Machine-learning estimates, not calculations

Formula & Space group & Case & Theory & Remark & Result \\
\hline
wurtzite gallium mononitride & - & In-Ti pair (InGa–TiGa) & estimated HSE06 & shallow levels aren't counted & (+/0) level relative to the valence band maximum 2.88 eV \\
zinc-blende ZnTe & - & Cu-Ta pair (CuZn–TaZn) & ML-HSE06 & shallow levels aren't counted & (-/2-) level relative to the valence band maximum 2.23 eV \\
zinc-blende indium monophosphide & No. 216 & O-Co pair (O$_{\mathrm{P}}$–Co$_{\mathrm{i}}$) & ML-predicted HSE06 & shallow levels aren't counted & (+/0) level relative to the valence band maximum 0.99 eV \\
monoclinic zirconium(IV) oxide & No. 14 & Ca-Cd pair (CaZr–CdZr) & ML-estimated HSE06 & shallow levels aren't counted & (2-/4-) level relative to the valence band maximum 2.02 eV \\
monoclinic hafnium(IV) oxide & No. 14 & As-Cr pair (As$_{\mathrm{O}}$–Cr$_{\mathrm{i}}$) & ML-HSE06 & shallow levels aren't counted & (2+/+) level relative to the valence band maximum 2.37 eV \\
ceria (ceric oxide) & No. 225 & N-Zn pair (NO–ZnCe) & ML-predicted HSE06 & shallow levels aren't counted & (5+/3+) level relative to the valence band maximum 0.84 eV \\
beta-gallium sesquioxide & No. 12 & C-O pair (C$_{\mathrm{i}}$–O$_{\mathrm{i}}$) & ML-predicted HSE06 & shallow levels aren't counted & (-/2-) level relative to the valence band maximum 4.16 eV \\
rhombohedral LaAlO3 & R-3c & Ca on La's site next to interstitial Cr & ML-predicted HSE06 & shallow levels aren't counted & (2+/+) level relative to the valence band maximum 2.08 eV \\
MgO & Fm-3m & Sc on Mg's site next to interstitial K & ML-estimated HSE06 & shallow levels aren't counted & (+/0) level relative to the valence band maximum 6.17 eV \\
zinc-blende GaAs & F-43m & C on Ga's site next to F on As's site & surrogate HSE06 & shallow levels aren't counted & (0/-) level relative to the valence band maximum 0.99 eV \\
alpha-aluminum(III) oxide & - & Cu-F pair (CuAl–FO) & ML-HSE06 & shallow levels aren't counted & (-/3-) level relative to the valence band maximum 7.91 eV \\
cubic Y2O3 & Ia-3 & B on Y's site next to interstitial Na & surrogate HSE06 & shallow levels aren't counted & (+/0) level relative to the valence band maximum 4.74 eV \\